Estimated by a model fitted to DFT

ML-predicted r2SCAN+rVV10 gives pyrite-type PtAs2(100)/orthorhombic ThS2(100) a work of separation (WoS) of 0.9 J m-2.

ML-predicted r2SCAN+rVV10 gives cubic CaO(100)/antiperovskite K3OI(100) a work of separation (WoS) of 0.5 J m-2.

ML-predicted r2SCAN+rVV10 predicts that Cd(0001) on a Sc-terminated ScB2(0001) (aluminium diboride type) substrate (remark: this method has passed no lab check, and failed one on pairs that react) has an interfacial cleavage energy of 2.2 J m-2.

ML-predicted r2SCAN+rVV10 predicts that body-centered tetragonal In(110)/B2 HoRh(110) has a work of separation (WoS) of 2.1 J m-2.